## KVF₃ in Pm3̄m
ML-DFT-HSE06 results
refractive index (RI): 1.50

## BaCl₂F₈ in I4̄
ML-DFT-HSE06 results
refractive index (RI): 1.55

## Mg₂GeB₂O₇ in P4̄2₁m
ML-DFT-r2SCAN results
highest shear-mode piezoelectric charge coefficient: 1.8 pC/N

## Ni3PdSi4 in P21/m
ML-DFT-r2SCAN results
ε_1 at 633 nm: 6